Approximate values: calculated results with some random noise added.

The approximate r2SCAN result for the association energy for La_Zr⁺ + Y_Hf⁺ ⇌ (La_Zr–Y_Hf)²⁺ (isolated defects minus complex) of a lanthanum substitutional on zirconium next to an yttrium substitutional on hafnium in monoclinic HfZrO₄ (Pc, No. 7, long-range-ordered alloy) (remark: the host may rearrange around La_Zr–Y_Hf(+2); the host may rearrange around La_Zr(+1); the host may rearrange around Y_Hf(+1)) is about 0.65 eV.
Property: association energy for Fermi energy at the valence band edge (isolated defects minus complex); system: an aluminum substitutional on zinc next to an aluminum substitutional on zinc in zinc-blende ZnSe (F4̄3m, No. 216); approximate HSE06 value: -0.42 eV.
Approximate PBE0 | an aluminum substitutional on silicon next to an yttrium substitutional on zirconium in tetragonal ZrSiO₄ (I4₁/amd, No. 141) (remark: the host may rearrange around Al_Si–Y_Zr(+1)) | association energy for Al_Si⁺ + Y_Zr⁰ ⇌ (Al_Si–Y_Zr)⁺ (isolated defects minus complex) | 0.61 eV
Property: association energy for La_Hf⁻ + V_O⁰ ⇌ (La_Hf–V_O)⁻ (isolated defects minus complex); system: a lanthanum substitutional on hafnium next to an oxygen vacancy in hafnon (HfSiO₄); approximate r2SCAN value: 0.96 eV.
With the approximate r2SCAN functional, the association energy for Cl_C⁺ + Si_C⁰ ⇌ (Cl_C–Si_C)⁺ (isolated defects minus complex) for Cl on C's site next to Si on C's site in 4H-SiC (P63mc) works out to about 0.0 eV.
